Predictions of a model fitted to DFT for known or invented materials (not calculations):

compound; symmetry; functional; remark; result
Al0.9375In0.0625As/Ga0.125In0.875P heterojunction on InP(001); -; ML-HSE06 with spin–orbit coupling; this method failed a lab check; valence-band edge of the first layer above that of the second layer 0.06 eV
Ba1 Mn3 Si6 Y2; P42/ncm, No. 138; ML-DFT-r2SCAN; -; estimated E_gap 0.00 eV
Cd1 Cs2 O7 Y4; P21/c, No. 14; ML-HSE06 with spin-orbit coupling; -; estimated E_gap 1.39 eV
Er5Ta2Pt3Rh9Au; Pm; ML-DFT-r2SCAN; -; plasma frequency 3.04 eV
In0.25Ga0.75As0.75Sb0.25/Al0.3125Ga0.6875As0.6875Sb0.3125 on InP(110); -; ML-HSE06 with spin–orbit coupling; this method failed a lab check; valence-band edge of the first layer above that of the second layer 0.07 eV
Al1 B1 Gd1 Ni3(30-31) slab; P6/mmm, No. 191; an ML model of the study of adsorption in HSE06 (starting from r2SCAN's structures); -; adsorption energy E_ads of O at the HSE06 level -2.04 eV
MnPd (101)/FeRh (100) interface; -; ML-r2SCAN+rVV10; this method failed a lab check; interfacial work of separation 3.63 J/m2
Ti (10-10) contact to ML MoTe2; -; ML-r2SCAN+rVV10; -; work per unit area to rigidly separate the interface 1.99 J/m2